Learned estimates of DFT results (not calculations):

1. wurtz-stannite Cu2MgSiS4(010) on β-Ba2TiO4(001): ML-r2SCAN+rVV10 with HSE06 band edges barrier height for holes going from Cu2MgSiS4 to Ba2TiO4 0.92 eV
2. Al0.8125In0.1875As/In0.0625Al0.9375As0.875Sb0.125 on a (001) AlAs substrate: ML-HSE06 + SOC (remark: this method failed a lab check) barrier height for electrons going from In0.1875Al0.8125As to In0.0625Al0.9375As0.875Sb0.125 -0.08 eV